Estimated by a model fitted to DFT

Fd-3m MgCu2(111) on Pnma Sr2Si(001); surrogate r2SCAN+rVV10 (remark: this method failed a lab check: work of separation); ideal work of separation (W_sep): 2.2 J m⁻²
P4/nmm HfSiS(001) on P63/mmc AuSn(10-10); surrogate r2SCAN+rVV10; ideal work of separation (W_sep): 0.5 J m⁻²